Machine-learning estimates, not calculations

an orthorhombic TaB (010)/cubic PbTe (100) junction was studied in ML-r²SCAN+rVV10 (remark: this method failed a lab check: work of separation), where its W_sep equals 2.45 J/m^2.
a hexagonal Ti5Si3 (0001)/cubic TiRe (111) junction was studied in ML-r²SCAN+rVV10, where its W_sep equals 5.81 J/m^2.
Within ML-r²SCAN+rVV10, P-3m1 HfTe2(0001) on Im-3m Mo(111) is found to have a W_sep of 1.56 J/m^2.
Within ML-r²SCAN+rVV10, Fm-3m TiN(100) on Pnnm PtGe2(010) is found to have a W_sep of 1.43 J/m^2.
Within ML-r²SCAN+rVV10, a monoclinic CoGe (110)/orthorhombic RuSb2 (010) junction (remark: this method failed a lab check: work of separation) is found to have a W_sep of 2.51 J/m^2.
a tetragonal SrGa4 (103)/cubic PrHg (100) junction was studied in ML-r²SCAN+rVV10, where its W_sep equals 1.97 J/m^2.
Within ML-r²SCAN+rVV10, a tetragonal MnPt (001)/tetragonal CdZnTe2 (001) [zincblende (100)] junction (remark: this method failed a lab check: work of separation) is found to have a W_sep of 1.73 J/m^2.
the W-terminated W2B (001)/W (110) interface was studied in ML-r²SCAN+rVV10 (remark: this method has passed no lab check, and failed one on pairs that react), where its W_sep equals 6.61 J/m^2.
a tetragonal Ni3P (100)/cubic VTc (100) junction was studied in ML-r²SCAN+rVV10, where its W_sep equals 5.31 J/m^2.
Within ML-r²SCAN+rVV10, the Li2SiO3 (100)/Ti (0001) interface (remark: this method failed a lab check: a work of adhesion's change between two substrates) is found to have a W_sep of 1 J/m^2.
a cubic K2SiF6 (110)/orthorhombic CaTiO3 (001) junction was studied in ML-r²SCAN+rVV10, where its W_sep equals 0.51 J/m^2.
Within ML-r²SCAN+rVV10, the Li3PO4 (010)/RuAl (110) interface (remark: this method failed a lab check: a work of adhesion's change between two substrates) is found to have a W_sep of 0.79 J/m^2.
Within ML-r²SCAN+rVV10, Zr(0001) on V-ended V3Si(111) (A15 structure) (remark: this method has passed no lab check, and failed one on pairs that react) is found to have a W_sep of 4.1 J/m^2.
Within ML-r²SCAN+rVV10, a cubic HfW2 (100)/cubic Sr3BiN (100) junction (remark: this method failed a lab check: work of separation) is found to have a W_sep of 2.56 J/m^2.
a cubic Co2MnGa (100)/orthorhombic Bi2MoO6 (110) junction was studied in ML-r²SCAN+rVV10 (remark: this method failed a lab check: work of separation), where its W_sep equals 1.91 J/m^2.
a cubic Cr3Si (100)/cubic NaI (110) junction was studied in ML-r²SCAN+rVV10 (remark: this method failed a lab check: work of separation), where its W_sep equals 0.78 J/m^2.